Surrogate-model predictions for materials that may not exist (not calculations)

crystal	space group	theory	N(EF) [per eV per atom]
CsLiMgZn10Ga	R-3	ML-r2SCAN+rVV10	0.303